Estimates from a network trained on simulations (not first-principles results):

crystal	symmetry	method	cohesive energy with spin-orbit coupling [eV/atom]
Ga3Ni18Ir2Pt	R-3	ML-DFT (r2SCAN)	4.63